Estimates from a network trained on simulations for possibly hypothetical materials.

We ran ML-r²SCAN+rVV10 on amorphous Hf-Ta-Nb-Al-O (cation ratio Hf:Ta:Nb:Al = 52:28:10:10) (remark: a learned potential made the glass) and found that its mass density is 7.95 g/cm3.
We ran ML-r2SCAN on the (0001) surface of K2Cu7 in P-3m1 and found that its surface formation energy is 0.12 J m-2.
When a (102̄) slab of monoclinic lanthanum scandium carbide (LaScC₂) in #14 is calculated with ML-r²SCAN+rVV10, the surface formation energy is 1.28 J m-2.
We ran ML-r²SCAN+rVV10 on amorphous antimony-selenium-sulfur (50 at.% Sb, 17 at.% Se and 33 at.% S) (remark: a learned potential made the glass) and found that its formation energy per atom (E_form) is -0.12 eV atom⁻¹.
We ran ML-r2SCAN on orthorhombic Zn₁₄Be₇C₆N₆ in #42 and found that its formation enthalpy is -0.17 eV atom⁻¹.
When orthorhombic In₂SbSe₅ in #65 is calculated with ML-r²SCAN+rVV10, the predicted bandgap is 0.00 eV.
When a (101)-oriented tetragonal Ag₈Co₄Tl₃PrS₁₆ surface in #82 (from the bulk band edges) is calculated with ML-HSE06 (remark: 4f levels left out), the ionization energy is 6.19 eV.
We ran ML-r²SCAN+rVV10 with HSE06 band edges on the corundum-type Ga₂O₃(112̄0)/Cu(001) interface and found that its electron barrier height is 0.77 eV.